Properties predicted by machine learning for materials that may not exist (not simulated directly)

compound & space group & system & method & result \\
\hline
Ti$_{7}$Ge$_{7}$Te$_{2}$Mo$_{7}$Ir & #44 & - & ML-r²SCAN+rVV10 & formation energy -0.5 eV per atom \\
Y$_{12}$Ni$_{6}$Te & #204 & - & ML-PBEsol with spin–orbit coupling & intrinsic resistivity at 300 K 207 uOhm cm \\
HfZr$_{2}$O & #65 & - & ML-r2SCAN & shear modulus of elasticity 85 GPa \\
Sn & #141 & aluminum dissolved at low concentration & ML-r2SCAN & solution energy E$_{sol}$ (elemental solute reference) 0.4 eV \\